Output of a DFT surrogate for known or invented materials:

[ML-r2SCAN+U] BaSrCaMnO6 (F-43m): imaginary part of the relative permittivity at 633 nm = 0
[ML-r2SCAN+rVV10 and r2SCAN] CaBeSnS4 (calcium beryllium tin sulfide) (I-4): mean energy of the longitudinal polar phonons = 33 meV
[ML-r2SCAN] LuCo2B2 (lutetium cobalt boride) (Imm2): energy of the lowest non-ferromagnetic order relative to the ferromagnetic state = -4 meV per magnetic atom
[ML-r2SCAN] V6Ge4SeO25 (I-4m2), at 300 K: phonon thermal diffusivity = 1.3 mm²/s
[ML-r2SCAN] Sr5Ag2Zn2 (Cmce): mass per unit volume = 4.4 g/cm3
[ML-r2SCAN] Hf4SnSbN2 (P-6m2): minimum unscreened plasma frequency = 3.1 eV
[ML-r2SCAN+rVV10] CoAl(110) on Nb2O5(110) (B-type pentoxide structure) (remark: this method failed a lab check): wetting angle θ = 123 degrees
[ML-r2SCAN] ordered AuIn0.5Ga0.5 (R-3m): visible transmittance T_vis at a film thickness of 10 nm = 18 %
[ML-r2SCAN] YAl2Ge2 (yttrium aluminum germanide) (I4/mmm): R at λ = 633 nm = 56 %
[ML-r2SCAN+rVV10] Pt3Ge(211)/Mo2N(101) interface: d_min (film–substrate) = 2.4 angstrom
[ML-r2SCAN+rVV10 with HSE06 band edges] hexagonal MoTe2(0001) with a NdSF(001) overlayer (remark: 4f levels left out): conduction band step from MoTe2 to NdSF = -0.8 eV
[ML-r2SCAN] BaCrF5 (barium chromium fluoride) (P212121): ε_ion = 6